ML estimates for materials that may not exist

We ran ML-r²SCAN on yttrium palladium indium germanide (Y3PdIn3Ge2) in P-62m and found that its ħω_p is 3.21 eV.

When Ca2Si3S in P-3m1 is calculated with ML-r²SCAN, the ħω_p is 1.53 eV.

We ran ML-r²SCAN+rVV10 on Na7In3Au7Se22 in C2/m and found that its ħω_p is 1.31 eV.

We ran ML-r²SCAN on intermetallic Mg3Nb12Zn12Au2 in Immm and found that its ħω_p is 2.76 eV.

When TaIn3Co4Te5Rh7 in P4/mmm is calculated with ML-r²SCAN, the ħω_p is 2.30 eV.

When LaNbMoRu3Rh2 in P-3m1 is calculated with ML-r²SCAN, the ħω_p is 3.60 eV.

We ran ML-r²SCAN on calcium gold gallium germanide (Ca2Au7GaGe3) in I-4m2 and found that its ħω_p is 3.77 eV.

When BaMgPt2In in I-4m2 is calculated with ML-r²SCAN, the ħω_p is 4.79 eV.

When intermetallic UAu2In in Pnma is calculated with ML-r²SCAN, the ħω_p is 2.25 eV.

We ran ML-r²SCAN on Ti6Nb12Al2Cr15Si in P-3m1 and found that its ħω_p is 2.32 eV.

When intermetallic CaScSn2 in Amm2 is calculated with ML-r²SCAN, the ħω_p is 3.20 eV.

We ran ML-r²SCAN on intermetallic Re2Co5Pd8 in I4/m and found that its ħω_p is 3.10 eV.